Predictions of a model fitted to DFT for real and hypothetical materials.

Zr6IrC4 in Cmcm
functional: ML-DFT-HSE06
predicted VBM–CBM gap: 0.00 eV

BaGaPt₂Sn in #129
functional: ML-DFT-r2SCAN
heat of formation: -0.85 eV atom⁻¹

CrTe2 in C2/m, Te migration by the vacancy mechanism, path: the easiest
functional: ML-r²SCAN+rVV10 on a learned potential's paths
migration barrier: 0.81 eV

FeHgLiSe₆Zn₃ in #12
functional: ML-r²SCAN and r²SCAN+rVV10
ε_s: 13.0

two-layer PtTaS₄ slab
functional: ML-r²SCAN+rVV10
remark: this method failed a lab check
work of separation W_sep: 0.344 J m⁻²

CuO₈S₂Sr in #148
functional: ML-DFT-r2SCAN
electron effective mass m*: 16.9 m0

NaO₃RbSn in #15
functional: ML-DFT-r2SCAN
electronic part of the relative permittivity at the r²SCAN level: 3.02

Al₂BeCoIr₂VZr in #115
functional: ML-DFT-r2SCAN
heat of formation: -0.72 eV atom⁻¹

monoclinic Pb₂O₃ (100) grown on cubic SrSe (100)
functional: ML-r²SCAN+rVV10
remark: this method failed a lab check
W_sep: 0.61 J m⁻²

FeLi₃O₃ in #62, T/K = 300
functional: ML-DFT-r2SCAN
lattice contribution to thermal conductivity in the isotopically pure limit: 6.5 W/m·K

Lu₂SSe₂ in #70, T/K = 300
functional: ML-r²SCAN+rVV10
lattice contribution to thermal conductivity in the isotopically pure limit: 4.1 W/m·K

F₅GaGe in #71
functional: ML-DFT-r2SCAN
electron effective mass m*: 0.73 m0

melt-quenched amorphous 29La₂O₃·56.8HfO₂·9TeO₂·5.2ZrO₂
functional: ML-r²SCAN with HSE06's shift
remark: a learned potential made the glass; this method failed a lab check
predicted Tauc bandgap E_g: 4.65 eV

SmFe2NiGe3Rh3 in Pm-3m, (111) surface
functional: ML-DFT-r2SCAN
specific surface energy: 1.46 J m⁻²

Ba₃MnN₃ in #176, neutral Ba vacancy (VBa), Ba-rich conditions
functional: ML-DFT-r2SCAN
formation energy E_f: 1.94 eV

Na2CaThSe4 in P2/m
functional: ML-r²SCAN+rVV10
modulus of rigidity: 24.1 GPa

HfGa₃–H-terminated diamond (110) interface
functional: ML-DFT-r2SCAN
interfacial energy: 0.37 J m⁻²

B₁₂H₁₂Mg in #15, H vacancy (VH)
functional: ML-DFT-HSE06
remark: further charges may be stable
(0/−1) charge transition level above the VBM: 4.95 eV

BiGaS₅Ti in #11
functional: ML-r²SCAN+rVV10
modulus of rigidity: 20.9 GPa

melt-quenched amorphous 50B₂O₃·50Bi₂O₃
functional: ML-DFT-r2SCAN
remark: a learned potential made the glass
DC dielectric constant: 16.6

Ag₂F₅Rh in #63, F self-interstitial (Fᵢ)
functional: ML-r²SCAN with HSE06 band edges
remark: further charges may be stable
(0/−1) charge transition level above the VBM: 1.15 eV

Ca₄YZn₂ in #166
functional: ML-DFT-r2SCAN
predicted VBM–CBM gap: 0.00 eV

B₂BaSe₄ in #66, Sb at the Se position (SbSe)
functional: ML-DFT-HSE06
remark: further charges may be stable
(0/−1) charge transition level above the VBM: 1.75 eV

LaFeWN6 in C2/c
functional: ML-r²SCAN+U
bulk modulus B_0: 130 GPa